Machine-learning estimates for possibly hypothetical materials.

When monoclinic thallium(I) hexachloroosmate(IV) [P2/c] is calculated with ML-r²SCAN+rVV10, the m*_DOS (electrons) is 8 m0.